Learned estimates of DFT results for materials that may not exist (not calculations).

NiO₃Ti (R-3) was studied in ML-r2SCAN+U, with HSE06's ε∞, where its static εr equals 18.0. Mg₂O₇Ta₂ (P-1) was studied in ML-r²SCAN, where its static εr equals 14.3.